Surrogate-model predictions for materials that may not exist.

1. Ba2 Ni5 Si4 (C2/m, monoclinic), (20$\bar{1}$) face: ML-r2SCAN r²SCAN adsorption energy of H$_{2}$O -0.80 eV
2. Fe1 Pa2 S6 (P2$_{1}$/c, monoclinic), (010) face: ML-r2SCAN adsorption energy E$_{ads}$ of H at the r2SCAN level -0.02 eV
3. CuTi3S6 (R3m), (11-20) surface: an ML model of the study of adsorption in HSE06+D4 (starting from r2SCAN's structures) O adsorption energy (HSE06+D4) 0.03 eV
4. ordered Ba$_{0.75}$Sr$_{0.25}$O (Pmn2$_{1}$, orthorhombic), (010) face: ML-RPBE ΔE_N (RPBE) 2.10 eV
5. Ca1 Pt8 (I4/mmm, tetragonal), (001) face: an ML model of the study of adsorption in HSE06 (starting from r2SCAN's structures) hydrogen adsorption energy calculated with the HSE06 hybrid functional -0.81 eV
6. Cs1 Sb1 Sr1 (P4/nmm, tetragonal), (210) face: an ML model of the study of adsorption in HSE06+D4 (starting from r2SCAN's structures) adsorption energy E$_{ads}$ of CO calculated using HSE06 with the D4 dispersion correction -0.49 eV
7. Cd1 Na2 Se4 Sn1 (Pc, monoclinic), (010) face: ML-RPBE ΔE_C (RPBE) 4.80 eV
8. gallium (Ga) (Fm$\bar{3}$m, cubic), (111) face: ML-r2SCAN adsorption energy E$_{ads}$ of H at the r2SCAN level 0.34 eV
9. Al4 Cs2 Si4 Sr1 (I4/mmm, tetragonal), (321) face: an ML model of the study of adsorption in HSE06+D4 (starting from r2SCAN's structures) Cl adsorption energy (HSE06+D4) -2.07 eV
10. Mg2Cu2GeSb3 (P31m), (10-11) surface: ML-r2SCAN adsorption energy E$_{ads}$ of H at the r2SCAN level -0.08 eV
11. S8 Ti4 Tl1 (R$\bar{3}$m, rhombohedral), (0001) face: ML-r2SCAN adsorption energy E$_{ads}$ of F at the r2SCAN level 0.62 eV
12. U$_{2}$CH$_{2}$ (P$\bar{3}$m1, trigonal), (0001) face: ML-RPBE ΔE_H (RPBE) -0.18 eV
13. Ga3 La5 (P6$_{3}$/mcm, hexagonal), (10$\bar{1}$0) face: ML-r2SCAN r²SCAN adsorption energy of CO -2.57 eV
14. ordered Mo$_{0.125}$W$_{0.875}$ (P321, trigonal), (10$\bar{1}$0) face: ML-RPBE RPBE E$_{ad}$(NH$_{2}$) -0.86 eV
15. Cr1 Pd2 (Immm, orthorhombic), (110) face: an ML model of the study of adsorption in HSE06+D4 (starting from r2SCAN's structures) S adsorption energy (HSE06+D4) -2.20 eV
16. Cu9(PO4)8 (P-1), (111) surface: ML-r2SCAN adsorption energy E$_{ads}$ of F at the r2SCAN level 1.18 eV
17. As3 Ge1 Na5 (P2$_{1}$/c, monoclinic), (11$\bar{2}$) face: ML-r2SCAN adsorption energy E$_{ads}$ of S at the r2SCAN level -0.97 eV
18. In2 La1 Rh2 (P4/nmm, tetragonal), (001) face: ML-BEEF-vdW, on RPBE's structures E$_{ads}$(S) from BEEF-vdW -2.12 eV
19. N6 Ni3 Sb2 Zn1 (P2$_{1}$, monoclinic), (001) face: ML-r2SCAN r²SCAN adsorption energy of CH$_{3}$ 0.04 eV
20. CaMg4Si2 (P42/mnm), (113) surface: ML-BEEF-vdW, on RPBE's structures E$_{ads}$(S) from BEEF-vdW -2.41 eV
21. Au1 Hg1 In1 Mg2 Pr1 (Pm, monoclinic), (10$\bar{1}$) face: ML-BEEF-vdW, on RPBE's structures E$_{ads}$(N) from BEEF-vdW -0.41 eV
22. LiSnBi2Sb (R-3m), (0001) surface: ML-RPBE RPBE E$_{ad}$(OH) 0.01 eV
23. copper (Cu) (Pm$\bar{3}$n, cubic), (100) face: an ML model of the study of adsorption in HSE06+D4 (starting from r2SCAN+rVV10's structures) O adsorption energy (HSE06+D4) 0.78 eV
24. Hf3 Ni2 Sb1 (Pbcm, orthorhombic), (100) face: ML-RPBE ΔE_N (RPBE) -2.14 eV